{"formula": "junction between InGaAs (In fraction 0.6875) and In0.5Ga0.5As0.1875P0.8125, strained to GaAs (001)", "xc": "ML-HSE06 with spin–orbit coupling", "remark": "this method failed a lab check", "hole barrier from the first layer into the second [eV]": 0.58}